formula & space group & system & functional & remark & formation energy with the Fermi level at midgap [eV] \\
\hline
Cd1 In4 O1 P4 & R3m, #160 & $\mathrm{B_{In}}$, growth conditions most conducive to defect formation & ML-r²SCAN with HSE06 band edges & further charges may be stable & 1.94 \\
TiO2 & P21/c & Al on Ti's site, in the growth that favours it most & ML-r²SCAN with HSE06 band edges & further charges may be stable & 0.84 \\
La1 Na2 Sc1 Te4 & P2/m, #10 & $\mathrm{Zn_{Sc}}$, growth conditions most conducive to defect formation & ML-r²SCAN+rVV10 with HSE06 band edges & further charges may be stable & 0.67 \\
SbGeSe & R-3m & Se vacancy, in the growth that favours it most & ML-r²SCAN+rVV10 with HSE06 band edges & further charges may be stable & 1.27 \\